Task: estimate the ML-r²SCAN with spin–orbit coupling result for C10H14NO5P (P2_1).
Answer: r2SCAN gap with the coupling 4.16 eV

Q: What does ML-r²SCAN with spin–orbit coupling give for Hf2ThGePb2O12 (P-1)?
A: The r2SCAN gap with the coupling is 1.92 eV.

Q: What does ML-r²SCAN with spin–orbit coupling give for Rb3SiF7 (I-4m2)?
A: The r2SCAN gap with the coupling is 6.94 eV.

Task: estimate the ML-r²SCAN with spin–orbit coupling result for InH2Cl (R-3m).
Answer: r2SCAN gap with the coupling 2.76 eV